# Machine-learning estimates for possibly hypothetical materials

We ran ML-r²SCAN on a film of FeZn on amorphous SiO2 (remark: a learned potential made the glass; this method failed a lab check) and found that its EWF is 3.90 eV.